* yttrium-carbon-nitrogen-hydrogen glass (45 at.% Y, 12 at.% C, 17 at.% N and 26 at.% H, 2.603 g/cm3): ML-r²SCAN+rVV10 (remark: a learned potential made the glass) Young's modulus 112 GPa
* Y2TiC3 (space group P-3m1), (10-12) surface: ML-DFT (r2SCAN) surface energy 0.97 J/m²
* gallium-antimony-tellurium-selenium glass (6 at.% Ga, 24 at.% Sb, 26 at.% Te and 44 at.% Se): ML-r²SCAN+rVV10 (remark: a learned potential made the glass) density 5.33 g/cm³
* Sr6CaZr(BO3)6 (space group R-3), F-on-O substitution (F_O), growth conditions giving the lowest defect formation energy: ML-r²SCAN with HSE06 band edges (remark: further charges may be stable) formation energy with Fermi level in mid gap 0.32 eV